FeAl$_{3}$Si$_{2}$ (001) [Pbcn]/Al (100) [Fm-3m] interface / ML-r2SCAN+rVV10 (remark: this method failed a lab check) / work of separation: 2.4 J m⁻²
SrF$_{2}$ (110) [Fm-3m]/HgF$_{2}$ (110) [Fm-3m] interface / ML-r2SCAN+rVV10 (remark: this method failed a lab check) / work of separation: 1.1 J m⁻²
Zr (0001) [P6$_{3}$/mmc]/SmSF (001) [P4/nmm] interface / ML-r2SCAN+rVV10 (remark: this method failed a lab check) / work of separation: 2.1 J m⁻²
RuO$_{2}$ (110) [P4$_{2}$/mnm]/OsP$_{2}$ (010) [Pnnm] interface / ML-r2SCAN+rVV10 (remark: this method failed a lab check) / work of separation: 2.1 J m⁻²
Sr$_{4}$P$_{2}$O (001) [I4/mmm]/VN (100) [Fm-3m] interface / ML-r2SCAN+rVV10 (remark: this method failed a lab check) / work of separation: 0.9 J m⁻²
GeAsSe (001) [Pnna]/Ca$_{3}$Ti$_{2}$O$_{7}$ (100) [Cmc2$_{1}$] interface, coincidence cell 2 / ML-r2SCAN+rVV10 (remark: this method failed a lab check) / work of separation: 0.4 J m⁻²
I4/m Ta4N5(001) on 6H SiC(10-10) / ML-r2SCAN+rVV10 (remark: this method failed a lab check) / work of separation: 2.9 J m⁻²
P4/nmm LiOH(001) on P6/mmm SrPd5(10-10) / ML-r2SCAN+rVV10 (remark: this method failed a lab check) / work of separation: 0.9 J m⁻²
FeSi (110) [P2$_{1}$3]/ZnTe (110) [F-43m] interface / ML-r2SCAN+rVV10 (remark: this method failed a lab check) / work of separation: 1.4 J m⁻²
I4/mmm ZrAl3(101) on I4/m Ti5Te4(100), fit 3 / ML-r2SCAN+rVV10 (remark: this method failed a lab check) / work of separation: 1.2 J m⁻²
Ag (100) [Fm-3m]/BeO (10-10) [P6$_{3}$mc] interface / ML-r2SCAN+rVV10 (remark: this method failed a lab check) / work of separation: 0.6 J m⁻²
P6/mmm BaAg5(10-10) on F-43m InSb(100) / ML-r2SCAN+rVV10 (remark: this method failed a lab check) / work of separation: 1.3 J m⁻²
F-43m HoNiSb(110) on F-43m InP(110) / ML-r2SCAN+rVV10 (remark: this method failed a lab check) / work of separation: 1.7 J m⁻²
LaCuO$_{3}$ (01-12) [R-3c]/FeSe$_{2}$ (010) [Pnnm] interface / ML-r2SCAN+rVV10 (remark: this method failed a lab check) / work of separation: 2.0 J m⁻²
Ti$_{3}$Al (0001) [P6$_{3}$/mmc]/MnPS$_{3}$ (001) [C2/m] interface / ML-r2SCAN+rVV10 (remark: this method failed a lab check) / work of separation: 2.6 J m⁻²
Al (111) [Fm-3m]/PdCu$_{3}$ (111) [Pm-3m] interface, coincidence cell 2 / ML-r2SCAN+rVV10 (remark: this method failed a lab check) / work of separation: 3.3 J m⁻²